Rough figures, taken from calculations and perturbed at random

- wurtzite GaN (P63mc), Ca_Ga-Ca_Ga: approximate HSE06 transition level above valence band (-1/-2) 1.73 eV
- 4H-SiC (P63mc), Sc_Si-B_Si: approximate HSE06 transition level above valence band (0/-1) 0.57 eV